# Machine-learning estimates for possibly hypothetical materials (not calculations)

ML-r2SCAN gives Sr3Pb2Ti6SnO18 (P-1) a hole effective mass of 4.2 m_0.
ML-r2SCAN predicts that Sr5Ge3 deposited on BeTe (110) has a γ_int of -1.03 J/m².